amorphous Si70H15Fe15 at 2.310 g/cm³ was studied in ML-r2SCAN meta-GGA (remark: a learned potential made the glass), where its zero-frequency dielectric constant equals 17.
Within ML-r2SCAN meta-GGA, Al₀.₆₉Ba₀.₂₆Hf₀.₀₅O₁.₃₉₅ glass (remark: a learned potential made the glass) is found to have a zero-frequency dielectric constant of 10.
Within ML-r2SCAN meta-GGA, amorphous Al77Sr12Zr11 oxide (remark: a learned potential made the glass) is found to have a zero-frequency dielectric constant of 10.
Within ML-r2SCAN meta-GGA, In₀.₄₁Sn₀.₃₅Si₀.₁₈Zn₀.₀₆O₁.₇₃₅ glass (remark: a learned potential made the glass) is found to have a zero-frequency dielectric constant of 13.
Ge₀.₄₈P₀.₂Te₀.₃₂ glass was studied in ML-r2SCAN meta-GGA (remark: a learned potential made the glass), where its zero-frequency dielectric constant equals 30.
Within ML-r2SCAN meta-GGA, Si₀.₅₂P₀.₁₇Zr₀.₁₇Hf₀.₁₄O₂.₀₈₅ glass (remark: a learned potential made the glass) is found to have a zero-frequency dielectric constant of 6.7.
Within ML-r2SCAN meta-GGA, Zr₀.₄₁Y₀.₃₇Sn₀.₂₂O₁.₈₁₅ glass (remark: a learned potential made the glass) is found to have a zero-frequency dielectric constant of 19.
Ga₀.₄₂Si₀.₃₆Ta₀.₂₂O₁.₉ glass was studied in ML-r2SCAN meta-GGA (remark: a learned potential made the glass), where its zero-frequency dielectric constant equals 8.
Within ML-r2SCAN meta-GGA, amorphous Pb60Nb26Al14 oxide (remark: a learned potential made the glass) is found to have a zero-frequency dielectric constant of 21.
Within ML-r2SCAN meta-GGA, amorphous Si68Fe17Al15 oxynitride with 33% N (remark: a learned potential made the glass) is found to have a zero-frequency dielectric constant of 7.1.
Within ML-r2SCAN meta-GGA, amorphous Hf57Ca43 oxide (remark: a learned potential made the glass) is found to have a zero-frequency dielectric constant of 16.
amorphous La62C23Zr15 oxide was studied in ML-r2SCAN meta-GGA (remark: a learned potential made the glass), where its zero-frequency dielectric constant equals 22.
Si₀.₇₄Hf₀.₂₄Al₀.₀₂O₁.₉₉ glass was studied in ML-r2SCAN meta-GGA (remark: a learned potential made the glass), where its zero-frequency dielectric constant equals 5.8.
Within ML-r2SCAN meta-GGA, Zn₀.₇₆Sn₀.₁₅In₀.₀₉Ox glass (remark: a learned potential made the glass) is found to have a zero-frequency dielectric constant of 14.
Within ML-r2SCAN meta-GGA, amorphous Al73Ni27 oxide (remark: a learned potential made the glass) is found to have a zero-frequency dielectric constant of 9.
amorphous Al51Zr21K16B12 oxide was studied in ML-r2SCAN meta-GGA (remark: a learned potential made the glass), where its zero-frequency dielectric constant equals 9.